# Predictions of a model fitted to DFT for real and hypothetical materials

Formula  Space group  Case  Method  Remark  Result
(21-1) Ca$_3$LaAu$_2$ surface  P2$_1$/m  -  ML-r2SCAN  -  workfunction 2.85 eV
melt-quenched amorphous aluminum lanthanum tantalum silicon oxide (La/(Al+La+Ta+Si) = 0.35, Ta/(Al+La+Ta+Si) = 0.12, Si/(Al+La+Ta+Si) = 0.09)  -  -  ML-HSE06  a learned potential made the glass  predicted energy gap including band tails 5.39 eV
Ba$_2$RhN$_2$  P-4m2  -  ML-r2SCAN  -  formation energy per atom -0.51 eV/atom
(010) CuGaSSe surface  Cc  from the bulk band edges  ML-r2SCAN  -  valence band maximum below the vacuum level 5.17 eV